Approximate values: calculated results with some random noise added.

Here the electron barrier for Au on a ZnO(0001) substrate (remark: this method failed its lab check) is given by approximate r2SCAN with HSE06 band edges as 0.69 eV.
Within the approximate r2SCAN with hybrid band edges approximation, the electron barrier for a GaN channel with an a-Hf0.8Sr0.2O1.54N0.17 dielectric (remark: a learned potential made the glass; this method failed a lab check: barrier for electrons) takes the value 1.9 eV.
The approximate r2SCAN with HSE06 band edges value of the electron barrier for AuPb2 on an AlGaAs2(110) substrate (remark: this method failed its lab check) is about 1.01 eV.
Estimated electron barrier for ScPt on a SiGe(001) substrate (remark: this method failed its lab check) (approximate r2SCAN with HSE06 band edges): about 0.7 eV.
Here the electron barrier for TiZn2 on an AlSb(001) substrate (remark: this method failed its lab check) is given by approximate r2SCAN with HSE06 band edges as about 0.7 eV.
The table lists the approximate r2SCAN with HSE06 band edges electron barrier for Hf4CuSi4 on a SiGe(110) substrate (remark: this method failed its lab check) as about 0.67 eV.
Property: electron barrier; system: a TiSi2(111) [Fddd] contact on KTaO3(110) [Pm-3m] (remark: this method failed a lab check: a barrier's change between two metals on one substrate); approximate r2SCAN+rVV10 with HSE06 band edges value: about 0.4 eV.
The electron barrier obtained with approximate r2SCAN+rVV10 with HSE06 band edges for a LaZn(110) [Pm-3m] contact on Ag3AsSe3(11-20) [R3c] (remark: this method failed a lab check: a barrier's change between two metals on one substrate) is about 0.89 eV.
Here the electron barrier for Cmcm LaRh(010) on P21/c ZrO2(111) (remark: this method failed a lab check: a barrier's change between two metals on one substrate) is given by approximate r2SCAN+rVV10 with HSE06 band edges as about 1.0 eV.
For a Ti(10-10) [P63/mmc] contact on CaZn2As2(10-11) [P-3m1] (remark: this method failed a lab check: a barrier's change between two metals on one substrate), the electron barrier expected from approximate r2SCAN+rVV10 with HSE06 band edges is about 0.5 eV.
